These calculated values have been blurred a little, so none is exact

[approximate HSE06] monoclinic HfO₂ [P2₁/c, no. 14], Mg-Cu pair (Mg_Hf–Cuᵢ): (-1/0) thermodynamic transition level above the valence band edge = 3.16 eV